Approximate values from a learned model for possibly hypothetical materials (not first-principles results):

Ag6NiV2 in Fmmm / ML-r²SCAN / universal elastic anisotropy index: 1.69
Au4NiCa2Ge3 in P-4m2 / ML-r²SCAN / universal elastic anisotropy index: 1.09
NbPdFeLi in F-43m / ML-r²SCAN / universal elastic anisotropy index: 0.80
Sn2Al2Ca4Na2RbP3 in P3 / ML-r²SCAN+rVV10 / universal elastic anisotropy index: 0.65
Mg2Nd5 in P31m / ML-r²SCAN / universal elastic anisotropy index: 0.54
Na4Si3B3O12Br in P-43n / ML-r²SCAN+rVV10 / universal elastic anisotropy index: 0.133
Fe2La in Fd-3m / ML-r²SCAN / universal elastic anisotropy index: 0.96
PtCeGe in P4/nmm / ML-r²SCAN / universal elastic anisotropy index: 0.50
Os3Sb in P42/mnm / ML-r²SCAN / universal elastic anisotropy index: 0.76
Y2Sr3P4 in C2/m / ML-r²SCAN / universal elastic anisotropy index: 1.01
sodium manganese orthosilicate in I-4 / ML-r²SCAN / universal elastic anisotropy index: 0.79
Al2MgF8 in C2/c / ML-r²SCAN / universal elastic anisotropy index: 1.67